Rough figures, taken from calculations and perturbed at random.

The approximate HSE06 + SOC result for the valence-band edge of AlAs<sub>0.8125</sub>P<sub>0.1875</sub> above that of In<sub>0.4375</sub>Al<sub>0.5625</sub>P of the AlAs<sub>1−x</sub>P<sub>x</sub> (x = 0.1875)/In<sub>x</sub>Al<sub>1−x</sub>P (x = 0.4375) heterojunction, coherently strained to (001)-oriented AlAs is 0.4 eV.
For C migration by the interstitial mechanism in HfZrO4 (Pc, ordered ferroelectric, charge -2), the upper bound on the 3D migration barrier expected from approximate r²SCAN is 2.62 eV.
The approximate HSE06 result for the impurity segregation energy (interface minus bulk GaAs) of the Mn-for-Al or Mn-for-Ga substitution at the heterointerface of Al<sub>0.5</sub>Ga<sub>0.5</sub>As on (001)-oriented GaAs (1.56×10¹⁴ per cm²) is about -0.02 eV.
In the case of a Pd<sub>5</sub>B<sub>2</sub> contact to AlGaSb<sub>2</sub>(001) (remark: this method failed its lab check), the hole injection barrier from approximate r²SCAN with HSE06 band edges is about 0.57 eV.
We report the approximate HSE06 + SOC valence-band edge of InAs above that of GaSb for the InAs/GaSb heterojunction, coherently strained to (001)-oriented InP<sub>0.875</sub>Sb<sub>0.125</sub> as -0.74 eV.
Note on RbNdSe<sub>2</sub>(0001) (R-3m)/PbTi<sub>3</sub>O<sub>7</sub>(001) (P2<sub>1</sub>/m): interface separation energy with approximate r²SCAN+rVV10 is 0.2 J m⁻².
[approximate HSE06] The metastable transition level ε(+4/+5) measured from the VBM for the nitrogen-yttrium pair (N<sub>O</sub>–Y<sub>Zr</sub>) in ordered Hf<sub>0.5</sub>Zr<sub>0.5</sub>O<sub>2</sub> (Pc, an ordered alloy) (remark: the host may rearrange around N_O–Y_Zr(+4); N_O–Y_Zr(+4) may not be converged) is 0.36 eV.
Estimated conduction-band edge of Sr<sub>0.5</sub>Pb<sub>0.5</sub>SnO<sub>3</sub> above that of Ba<sub>0.5</sub>Sr<sub>0.5</sub>Hf<sub>0.75</sub>Sn<sub>0.25</sub>O<sub>3</sub> for the Ba<sub>0.5</sub>Sr<sub>0.5</sub>Hf<sub>0.75</sub>Sn<sub>0.25</sub>O<sub>3</sub>/Sr<sub>x</sub>Pb<sub>1−x</sub>SnO<sub>3</sub> (x = 0.5) heterojunction, coherently strained to (001)-oriented Ba<sub>0.5</sub>Sr<sub>0.5</sub>Hf<sub>0.75</sub>Sn<sub>0.25</sub>O<sub>3</sub> (remark: this method failed a lab check: barrier for electrons) (approximate dielectric-dependent hybrid + SOC): about -2.4 eV.
For reference, the approximate HSE06 metastable transition level ε(-2/-1) measured from the VBM for C on O's site next to La on Hf's site in HfZrO4 (Pc, an ordered alloy) is about 3.5 eV.
The entry for the GaAs/Ge(001) interface containing Cu interstitials (1.55×10¹⁴ per cm²) (remark: another sort of site lies lower) records the approximate HSE06 energy change on moving the impurity from bulk germanium to the interface as -0.08 eV.
For substitutional O on the As site at the In<sub>0.25</sub>Ga<sub>0.75</sub>As/GaAs(001) interface (1.56×10¹⁴ per cm²), approximate r²SCAN gives the impurity segregation energy (interface minus bulk In<sub>0.25</sub>Ga<sub>0.75</sub>As) as 0.0 eV.
